According to ML-r2SCAN+rVV10, 2L-LuHBr (remark: this method failed a lab check) has a work of adhesion of 0.233 J m⁻².
According to ML-r2SCAN+rVV10, 2L-Zn3Al2S6 (remark: this method failed a lab check) has a work of adhesion of 0.392 J m⁻².
According to ML-r2SCAN+rVV10, bilayer SnFe2Te4 (remark: this method failed a lab check) has a work of adhesion of 0.356 J m⁻².
According to ML-r2SCAN+rVV10, 2L-CuAlP2Te6 (remark: this method failed a lab check) has a work of adhesion of 0.289 J m⁻².
According to ML-r2SCAN+rVV10, bilayer YCBr (remark: this method failed a lab check) has a work of adhesion of 0.226 J m⁻².
At the ML-r2SCAN+rVV10 level, bilayer SiSe2S6 (remark: this method failed a lab check) shows a work of adhesion of 0.252 J m⁻².
According to ML-r2SCAN+rVV10, bilayer CuC3NH4I (remark: this method failed a lab check) has a work of adhesion of 0.224 J m⁻².
According to ML-r2SCAN+rVV10, 2L-NbTe2 (remark: this method failed a lab check) has a work of adhesion of 0.452 J m⁻².
At the ML-r2SCAN+rVV10 level, 2L-FeI2 (remark: this method failed a lab check) shows a work of adhesion of 0.216 J m⁻².
According to ML-r2SCAN+rVV10, 2L-NbPd2Te3 (remark: this method failed a lab check) has a work of adhesion of 0.378 J m⁻².
At the ML-r2SCAN+rVV10 level, 2L-Ti2PTe2 (remark: this method failed a lab check) shows a work of adhesion of 0.371 J m⁻².
At the ML-r2SCAN+rVV10 level, two-layer black phosphorus (remark: this method failed a lab check) shows a work of adhesion of 0.374 J m⁻².